| Formula | Space group | Method | Bulk modulus K [GPa] |
|---|---|---|---|
| Na₂Li₈Pu₂S₉ | P6₃mc | ML-r²SCAN | 40.4 |
| La₂CuSiN | P2₁/m | ML-r²SCAN | 82 |
| Sc8In14Ga30Au3 | P4mm | ML-r²SCAN | 72 |
| BaMgAu4Ga2 | R-3m | ML-r²SCAN | 69 |
| Ca₅(AsO₄)₃F | P6₃/m | ML-r²SCAN | 84 |
| Ti2PbC2 | C2/m | ML-r²SCAN | 119 |
| Cr₂PtO₄ | Pbam | ML-r²SCAN | 200 |
| Li₃FeS₃ | P2₁/c | ML-r2SCAN+rVV10 | 36.3 |
| NaB₃SeO₇ | P2₁/c | ML-r²SCAN | 38.6 |
| KHf₂TiN₄ | R-3m | ML-r²SCAN | 167 |
| Y3Ti4Pd7Rh5Au3 | I-4 | ML-r²SCAN | 163 |
| Ga₇CoGe₂₁As₃₁ | P-4 | ML-r2SCAN+rVV10 | 66 |
| LaGa | Pnma | ML-r²SCAN | 53 |
| Y₄Zr₂V₃ | I4/mmm | ML-r²SCAN | 56 |
| CaIr4P3 | P4/mmm | ML-r²SCAN | 189 |
| La₂MgZrPbO₃ | Pmmm | ML-r²SCAN | 92 |
| La₂Co₃NiB₄ | C222 | ML-r²SCAN | 148 |
| S₂₀O₄₁ | P1 | ML-r²SCAN | 11.2 |
| Tb₂Co₇B₃ | P6/mmm | ML-r²SCAN | 178 |
| Sr₂Sc₄Os₂SnGe | P4/nmm | ML-GGA-PBEsol | 64 |
| Al₃ZnGaC₂N₂ | Pnma | ML-r²SCAN | 180 |
| TiGaAl | P222 | ML-r²SCAN | 118 |
| YbNi₂Ge₂ | I4/mmm | ML-r²SCAN | 112 |
| Cr₃Si₂ | P2₁/m | ML-GGA-PBEsol | 234 |